Estimates for ideal, clean interfaces

formula	functional	work of separation (WoS) [J/m2]
P-62m Pd2Si(10-10) on Fm-3m DyH2(111)	surrogate r2SCAN+rVV10	2.85
tetragonal MnAl(001)/hexagonal AuSn(10-11)	surrogate r2SCAN+rVV10	2.69